Formula  Symmetry  Case  Theory  Remark  Result
chalcopyrite AgGaTe2  -  Ga_i  ML-r²SCAN with HSE06 band edges  further charges may be stable  (0/-1) CTL above the VBM 1.25 eV
Li3SnSb3Te7 (10-11) surface  R3, rhombohedral  -  ML-DFT-r2SCAN  -  ionization energy 4.87 eV
rhombohedral YOF (0001) deposited on orthorhombic SrSi6N8 (010)  -  -  ML-r²SCAN+rVV10 with HSE06 band edges  -  valence band step from SrSi6N8 to YOF -2.07 eV
CaCeMgBiO6 (100) surface  P1, triclinic  -  ML-r²SCAN+rVV10  -  surface formation energy 1.10 J m⁻²
Sc3GaSb4  P-43m, cubic  interstitial Sc (Sc_i) diffusion, ion charge: 3, path: the easiest  ML-r²SCAN+rVV10 on a learned potential's paths  -  diffusion barrier 0.81 eV
Y2CsNiS6  P213, cubic  -  ML-DFT-r2SCAN  -  estimated energy band gap 0.20 eV
MgHf2Y2  P4/mbm, tetragonal  -  ML-DFT-r2SCAN  -  B0 59 GPa
Ga2S3  Cc  Si on Ga's site, in the growth that favours it most  ML-r²SCAN with HSE06 band edges  further charges may be stable  E_form (EF at midgap) 0.65 eV
Y4TiZn4AgRu4  R-3m, rhombohedral  -  ML-DFT-r2SCAN  -  E_form -0.36 eV atom⁻¹
amorphous Ge–Si–Se (10 at.% Ge, 13 at.% Si and 77 at.% Se)  -  -  ML-r²SCAN+D3  a learned potential made the glass  estimated electronic band gap ignoring tail states 1.87 eV
CaSi/AlGaAs2 (001) metal-semiconductor junction  -  -  ML-DFT-r2SCAN  -  specific interfacial energy -0.49 J m⁻²
amorphous HfSrAlBaOx (Hf:Sr:Al:Ba = 49:23:22:6)  -  -  ML-DFT-r2SCAN  a learned potential made the glass  DC dielectric constant 14.4
amorphous Ag38Ca38Se24  -  -  ML-DFT-r2SCAN  a learned potential made the glass  DC dielectric constant 17.0
InP/Cd0.375Mg0.625S0.3125Se0.6875 on InP(001)  -  -  ML-HSE06 + spin-orbit coupling  this method failed a lab check  conduction band step from InP to Cd0.375Mg0.625S0.3125Se0.6875 0.34 eV
Na7O2I2Cl  I4/mmm, tetragonal  -  ML-DFT-HSE06  -  high-frequency dielectric constant 2.91
Hf2CoIrSb2  I-42d, tetragonal  -  ML-DFT-r2SCAN  -  conduction-band effective mass 1.36 m_e
Mg3Zr2Al5Pt15  P4mm, tetragonal  -  ML-DFT-r2SCAN  -  G-modulus 79 GPa
RuGa3  I4/mmm  (114) surface  ML-RPBE  -  RPBE adsorption energy of H -0.18 eV
BaO4Sn2Sb10  C2/m, monoclinic  -  ML-r²SCAN+rVV10  -  G-modulus 16.3 GPa
amorphous La45Nb33Ti22 oxide  -  -  ML-DFT-r2SCAN  a learned potential made the glass  DC dielectric constant 23.6
SrBiAuTe3 (010) surface  P21/m, monoclinic  -  an ML model of the study of adsorption in HSE06 (starting from r²SCAN's structures)  -  ΔE_S* (HSE06) 0.03 eV
NbAl3 on In2AsP(110)  -  -  ML-DFT-r2SCAN  -  specific interfacial energy 1.22 J m⁻²
α-FeSi2/4H-SiC (000-1) metal-semiconductor junction  -  -  ML-r²SCAN with HSE06 band edges  this method failed a lab check  n-SBH 1.08 eV
In3Al5O12  Ia-3d, cubic  V_In (q = 0), in the indium-rich limit  ML-DFT-r2SCAN  -  formation energy 9.25 eV